formula & functional & valence band offset (film relative to the substrate) [eV] \\
\hline
I4/mmm Bi2O2Te(112) on P4/nmm PbBrF(001) & ML-r²SCAN+rVV10 with HSE06 band edges & 3.05 \\